According to ML-r2SCAN+rVV10, scandium(III) telluride (Sc2Te3) [#62] has an effective mass of a hole (m*_h) of 0.40 mₑ.
At the ML-r2SCAN+rVV10 level, (NH4)2PdI6 [#5] shows an effective mass of a hole (m*_h) of 0.91 mₑ.
At the ML-r2SCAN+U level, ZnNiAl4O8 [#160] shows an effective mass of a hole (m*_h) of 6.9 mₑ.
According to ML-r²SCAN, barium magnesium orthosilicate (BaMgSiO4) [#11] has an effective mass of a hole (m*_h) of 3.5 mₑ.
At the ML-r²SCAN level, Ra3YNb3Al2O15 [#33] shows an effective mass of a hole (m*_h) of 5.8 mₑ.
At the ML-r²SCAN level, BePt4S5 [#84] shows an effective mass of a hole (m*_h) of 0.92 mₑ.
At the ML-r2SCAN+rVV10 level, Si18H20O2 [#14] shows an effective mass of a hole (m*_h) of 1.90 mₑ.
At the ML-r²SCAN level, SrGd2ZnO5 [#143] shows an effective mass of a hole (m*_h) of 1.96 mₑ.
At the ML-r2SCAN+rVV10 level, GaSCl [#58] shows an effective mass of a hole (m*_h) of 1.92 mₑ.
At the ML-r2SCAN+rVV10 level, Bi2TeS2 [R3m] shows an effective mass of a hole (m*_h) of 0.71 mₑ.
According to ML-r²SCAN, Ge3(AsO4)F3 [#146] has an effective mass of a hole (m*_h) of 3.9 mₑ.
According to ML-r2SCAN+rVV10, Rb2MoO2S2 [#15] has an effective mass of a hole (m*_h) of 2.29 mₑ.